Machine-learning estimates, not calculations

Task: estimate the ML-r2SCAN+rVV10 result for ZrGe(110) (Pnma)/Cu3NbSe4(110) (P-43m) (remark: this method failed a lab check: work of separation).
Answer: work of interfacial separation 1.7 J m⁻²